# Machine-learning estimates for known or invented materials (not calculations)

crystal  symmetry  system  method  remark  result
a-Hf₀.₆Zr₀.₄O₂/Ge₇Sn interface  -  -  ML-r2SCAN with hybrid band edges  a learned potential made the glass; this method failed a lab check  electron injection barrier 2.83 eV
orthorhombic Sr₂GaGe  Amm2, No. 38  -  ML-DFT-r2SCAN  -  estimated bandgap energy 0.00 eV
largely disordered Ni3Ba on amorphous HfO2 with 2 O/nm² between them  -  -  ML-DFT-r2SCAN  a learned potential made the glass  unrelaxed work of separation 2.59 J m-2
rhombohedral Sc₂Zr₅O₁₃  R3, No. 146  -  ML-DFT-HSE06  -  clamped-ion dielectric permittivity ε(∞) 4.54
Ta alloyed with Cd (T = 900 K)  -  -  ML-DFT-r2SCAN  -  free energy of grain boundary segregation -0.40 eV
bcc chromium metal  -  iron dissolved at low concentration  ML-DFT-r2SCAN  -  enthalpy of solution from the pure element 0.59 eV
YCuO₂ (112̄2)/Ir₃Si₄ (100) junction  -  -  ML-r2SCAN+rVV10  this method failed a lab check  interface separation energy 2.49 J m-2
Ti-La-O glass (cation ratio Ti:La = 79:21)  -  -  ML-r2SCAN+rVV10  a learned potential made the glass  material density 4.57 g cm⁻³
CaTi5Mn5VIn5  R-3m  -  ML-DFT-r2SCAN  -  formation energy per atom -0.22 eV atom⁻¹
tetragonal Li₆UTlAsS₈  I4̄2m, No. 121  -  ML-r2SCAN+rVV10  -  static εr 13.0
monoclinic LaTi₃O₆(1 0 0) surface  C2/c, No. 15  -  ML-r2SCAN+U+rVV10  -  surface formation energy 1.23 J m-2
tetragonal MgHf₂Pd₃  P4/mmm, No. 123  neutral magnesium monovacancy (V_Mg), under magnesium-rich conditions  ML-DFT-r2SCAN  -  formation energy E_f 1.78 eV
Mn3Ga3Fe2Si9  Pm  -  ML-r2SCAN, quasi-harmonic to first order  -  r²SCAN orientation-averaged coefficient of linear thermal expansion at 300 K 9.3 ×10⁻⁶ K⁻¹
amorphous Sr44Si29La27 oxide  -  -  ML-r2SCAN with HSE06's shift  a learned potential made the glass; this method failed a lab check  estimated Tauc bandgap Eg 5.42 eV
monoclinic C₇H₅NO₃S  P2₁/c, No. 14  -  ML-DFT-r2SCAN  -  me* 5.7 m0
orthorhombic tellurium(IV) oxide  Fdd2, No. 43  chlorine on the oxygen site (Cl_O)  ML-DFT-HSE06  further charges may be stable  ε(+1/0) − Ev 2.93 eV
monoclinic Cu₆Zn₃Sn₃Se₄S₈  Cm, No. 8  cobalt on the zinc site (Co_Zn)  ML-r2SCAN with HSE06 band edges  further charges may be stable  acceptor ionization energy (0/-1) 0.99 eV
orthorhombic AgCoPtO₄  Imma, No. 74  -  ML-DFT-r2SCAN  -  effective mass of holes 4.0 m0
triclinic FeZr₇O₁₆  P1, No. 1  oxygen monovacancy (V_O)  ML-DD-RSH-CAM  further charges may be stable  ε(+1/0) − Ev 2.59 eV
monoclinic Rb₈In₆Ge₇O₂₆  Cm, No. 8  -  ML-r2SCANh  -  formation energy per atom -1.85 eV atom⁻¹
P63/mmc Hf(0001) on P213 PdGa(100)  -  -  ML-r2SCAN+rVV10  this method failed a lab check  interface separation energy 3.57 J m-2
NbCo2Ge  P4/mmm  -  ML-DFT-r2SCAN  -  plasma energy ħω_p 4.33 eV
monoclinic CaN₂C₄  C2/c, No. 15  -  ML-DFT-r2SCAN  -  estimated bandgap energy 3.07 eV
In0.1875Ga0.8125As0.5625P0.4375/Al0.6875Ga0.3125As on GaP0.6875Sb0.3125(001)  -  -  ML-HSE06 with spin–orbit coupling  this method failed a lab check  conduction band discontinuity ΔEc (positive if higher in Al₀.₆₈₇₅Ga₀.₃₁₂₅As) 0.20 eV
Te-As glass (43 at.% As, balance Te)  -  -  ML-DFT-r2SCAN  a learned potential made the glass  static relative permittivity εr 25.8
tetragonal Fr₂KZrF₆  I4/mmm, No. 139  -  ML-DFT-r2SCAN  -  me* 1.26 m0
Sc7In2Te2  Imm2  -  ML-DFT-r2SCAN  -  K0 67 GPa
amorphous Mo78P11Y11 oxide  -  -  ML-DFT-r2SCAN  a learned potential made the glass  static relative permittivity εr 11.5
bilayer of Zr₂SiAsTe₂  -  -  ML-r2SCAN+rVV10  this method failed a lab check  separation work 0.412 J m-2
tetragonal Ba₂CaGa₂O₆  I4/mmm, No. 139  -  ML-DFT-r2SCAN  -  me* 0.40 m0
niobium gallium carbide (0001)/thallium iodide (001) junction  -  -  ML-r2SCAN+rVV10  this method failed a lab check  interface separation energy 1.75 J m-2
tin dioxide (100)/BaB₂Se₆ (001) junction  -  -  ML-r2SCAN+rVV10  this method failed a lab check  interface separation energy 0.42 J m-2